Surrogate-model predictions

formula	space group	system	functional	result
LiTaO3 (lithium metatantalate)	R3c, rhombohedral	migration of the Ag interstitial, rhombohedral, neutral	estimated HSE06	migration barrier 1.28 eV
HfO2	Pca21	Al on Hf's site next to interstitial Na	ML-estimated HSE06	pairing energy (> 0 is attractive) for Al(Hf)^{-} + Na(i)^{0} -> (Al(Hf)–Na(i))^{-} 0.71 eV
wurtzite GaN	P63mc	Mo on Ga's site next to O on N's site	ML-HSE06	pairing energy (> 0 is attractive) for Mo(Ga)^{0} + O(N)^{+} -> (Mo(Ga)–O(N))^{+} 0.33 eV
baddeleyite (zirconium oxide)	-	Sb at the Zr position neighboring W at the Zr position (SbZr–WZr)	ML-HSE06	pairing energy (> 0 is attractive) for Sb(Zr)^{+} + W(Zr)^{0} -> (Sb(Zr)–W(Zr))^{+} 0.14 eV